# Estimates from a network trained on simulations (not simulated directly)

## YF3 (101) deposited on BaF2 (111)
ML-r2SCAN+rVV10 with HSE06 band edges results
VBO (film − the substrate): -0.86 eV

## LiTa3O8 (110) deposited on LaCuOSe (102)
ML-r2SCAN+rVV10 with HSE06 band edges results
VBO (film − the substrate): -3.85 eV

## ZnIn2Se4 (100) deposited on Mg2Ge (110)
ML-r2SCAN+rVV10 with HSE06 band edges results
VBO (film − the substrate): -1.36 eV

## Cu2HgGeS4 (001) deposited on La3TaO7 (100)
ML-r2SCAN+rVV10 with HSE06 band edges results
VBO (film − the substrate): 1.18 eV

## Ge (110) deposited on SnO2 (110)
ML-r2SCAN+rVV10 with HSE06 band edges results
VBO (film − the substrate): 3.18 eV

## AgLaOS (001) deposited on monoclinic Ga2O3 (100)
ML-r2SCAN+rVV10 with HSE06 band edges results
VBO (film − the substrate): 3.15 eV

## Fm-3m LiH(100) on Pnma SnS(100)
ML-r2SCAN+rVV10 with HSE06 band edges results
VBO (film − the substrate): -0.66 eV

## MnF2 (100) deposited on NaBr (100), lattice match 2
ML-r2SCAN+rVV10 with HSE06 band edges results
VBO (film − the substrate): 0.01 eV

## AgBr (100) deposited on GdNbO4 (110), lattice match 2
ML-r2SCAN+rVV10 with HSE06 band edges results
remark: 4f levels left out
VBO (film − the substrate): 1.53 eV

## F-43m CdTe(110) on F-43m InP(111)B, fit 3
ML-r2SCAN+rVV10 with HSE06 band edges results
VBO (film − the substrate): 0.08 eV

## CsF (110) deposited on t-ZrO2 (001), lattice match 3
ML-r2SCAN+rVV10 with HSE06 band edges results
VBO (film − the substrate): 0.05 eV

## MgWO4 (010) deposited on ZnSnSb2 (100), lattice match 3
ML-r2SCAN+rVV10 with HSE06 band edges results
VBO (film − the substrate): -3.50 eV

## cubic BN (110) deposited on LaP (100)
ML-r2SCAN+rVV10 with HSE06 band edges results
VBO (film − the substrate): -3.14 eV

## Gd2O3 (110) deposited on HfGeO4 (112)
ML-r2SCAN+rVV10 with HSE06 band edges results
remark: 4f levels left out
VBO (film − the substrate): 0.29 eV

## C2/c Y2MoO6(100) on P4/nmm SrTiN2(001)
ML-r2SCAN+rVV10 with HSE06 band edges results
VBO (film − the substrate): -1.96 eV

## Sb2S3 (101) deposited on AlSb (100), lattice match 2
ML-r2SCAN+rVV10 with HSE06 band edges results
VBO (film − the substrate): -0.89 eV